Estimated by a model fitted to DFT

| crystal | functional | remark | work of separation [J/m2] |
|---|---|---|---|
| Sr(111)/VSi-terminated V3Si(001) | estimated r2SCAN+rVV10 | this method has passed no lab check, and failed one on pairs that react | 1.92 |
| Cr(110) on ScB2(10−11) (aluminium diboride structure) | estimated r2SCAN+rVV10 | this method has passed no lab check, and failed one on pairs that react | 3.72 |
| C2/m TaSb2(20-1) on R3m GeTe(11-20) | estimated r2SCAN+rVV10 | this method failed a lab check: work of separation | 0.57 |
| Au(001)/RhSi(110) | estimated r2SCAN+rVV10 | this method has passed no lab check, and failed one on pairs that react | 2.54 |
| P4/nmm LaOCl(001) on Pm-3m CsPbBr3(110) | estimated r2SCAN+rVV10 | - | 0.27 |
| cubic Yb(100)/cubic Si(100) stack | estimated r2SCAN+rVV10 | this method failed a lab check: work of separation | 3.44 |
| cubic InP(111)A/hexagonal CdSe(0001)A stack | estimated r2SCAN+rVV10 | - | 0.68 |
| Pm-3m PaIr3(111) on P63/mmc BN(0001) | estimated r2SCAN+rVV10 | this method failed a lab check: work of separation | 0.55 |